# ML estimates for possibly hypothetical materials

We ran ML-r2SCAN on the interchange of one Ga atom and one Cu atom in CuGa (C2/m) (charge: 0) and found that its close anti-site pair energy is 0.66 eV.
When Ta and Ca on each other's sites in Ca2ScTaO6 (P21/c) (charge: 0) is calculated with ML-r2SCAN, the close anti-site pair energy is 2.79 eV.
We ran ML-r2SCAN on the interchange of one Mg atom and one Mn atom in MgMn2P2 (Cm) (charge: 0) and found that its close anti-site pair energy is 0.63 eV.
We ran ML-r2SCAN+rVV10 on the interchange of one Zn atom and one O atom in C13H11Cl3O2S4Zn (P-1) (charge: 0) and found that its close anti-site pair energy is 3.39 eV.
When the interchange of one Nb atom and one Zr atom in Zr7NbN8 (Fm-3m) (charge: 0) is calculated with ML-r2SCAN, the close anti-site pair energy is -0.02 eV.
We ran ML-r2SCAN on the interchange of one C atom and one O atom in Mo5W10C3O12 (Pmm2) (charge: 0) and found that its close anti-site pair energy is 0.94 eV.
We ran ML-r2SCAN on the interchange of one Zn atom and one Y atom in Y2Zn (I4/mmm) (charge: 0) and found that its close anti-site pair energy is 2.13 eV.
When the interchange of one Pt atom and one Ga atom in Pt2GaSe6 (C2/m) (charge: 0) is calculated with ML-r2SCAN, the close anti-site pair energy is 0.48 eV.
When the interchange of one Cd atom and one Ti atom in CdTiO3 (R-3) (charge: 0) is calculated with ML-r2SCAN+U, the close anti-site pair energy is 1.73 eV.
We ran ML-r2SCAN on the interchange of one Ga atom and one Ge atom in Zn2GaGeI3 (Pmm2) (charge: 0) and found that its close anti-site pair energy is 0.59 eV.
We ran ML-r2SCAN on the interchange of one Mg atom and one Si atom in MgNbInSiP (P4/nmm) (charge: 0) and found that its close anti-site pair energy is 1.32 eV.
When Al and P on each other's sites in GaAl3P4 (P-43m) (charge: 0) is calculated with ML-r2SCAN, the close anti-site pair energy is 4.59 eV.
When S and Pt on each other's sites in BiP7Pt8S8 (P63mc) (charge: 0) is calculated with ML-r2SCAN, the close anti-site pair energy is 2.52 eV.
We ran ML-r2SCAN on the interchange of one B atom and one Zn atom in NaZn4(BO3)3 (P2/c) (charge: 0) and found that its close anti-site pair energy is 1.92 eV.
We ran ML-r2SCAN+U on the interchange of one Ta atom and one Ti atom in TiTaF7 (Fmmm) (charge: 0) and found that its close anti-site pair energy is 0.67 eV.
When the interchange of one Ga atom and one Ba atom in Ba2Zn7Ga4Ge (Cmmm) (charge: 0) is calculated with ML-r2SCAN, the close anti-site pair energy is 2.32 eV.
We ran ML-r2SCAN+U on Fe and Ge on each other's sites in CaFe3Ge4O12 (Im-3) (charge: 0) and found that its close anti-site pair energy is 0.97 eV.
When the interchange of one Y atom and one Zr atom in Y5ZrN6 (C2/m) (charge: 0) is calculated with ML-r2SCAN, the close anti-site pair energy is -0.05 eV.
When the interchange of one Cu atom and one Au atom in ZrAuCu (Cmcm) (charge: 0) is calculated with ML-r2SCAN, the close anti-site pair energy is 0.36 eV.
We ran ML-r2SCAN+rVV10 on Ta and Te on each other's sites in Ta3Te2 (I4/mmm) (charge: 0) and found that its close anti-site pair energy is 3.04 eV.
When the interchange of one Ni atom and one Si atom in Ni3Ge2Si (P2_1/c) (charge: 0) is calculated with ML-r2SCAN, the close anti-site pair energy is 2.00 eV.
We ran ML-r2SCAN on the interchange of one Al atom and one Hf atom in HfAlNi21Ge13 (Cmcm) (charge: 0) and found that its close anti-site pair energy is 1.04 eV.
We ran ML-r2SCAN on the interchange of one Co atom and one Pt atom in Pt2CoGa (F-43m) (charge: 0) and found that its close anti-site pair energy is 0.06 eV.
We ran ML-r2SCAN on Cu and In on each other's sites in CuInO(SbO4) (Pnma) (charge: 0) and found that its close anti-site pair energy is 1.06 eV.